Learned estimates of DFT results for real and hypothetical materials (not simulated directly)

compound  symmetry  functional  total (electronic + ionic) dielectric constant
CdMnS2  P3m1  ML-r2SCAN and HSE06  8.1
La₂KSbO₆  P2₁/c  ML-r²SCAN  17.1
EuBa₂B₆O₁₂  P3₂  ML-r²SCAN  8.5
NpCuKS₃  Cmcm  ML-r2SCAN and r2SCAN+rVV10  11.8